Machine-learning estimates, not calculations

| formula | symmetry | case | method | remark | result |
|---|---|---|---|---|---|
| C | Fd-3m | interstitial Li next to interstitial Ni | ML-estimated HSE06 | shallow levels aren't counted | transition level above valence band (0/-1) 4.54 eV |
| m-ZrO$_2$ | - | vanadium at an interstitial site complexed with a substitutional N impurity at the O site | ML-estimated HSE06 hybrid DFT | shallow levels aren't counted | (+7/+6) transition level above the valence band 1.03 eV |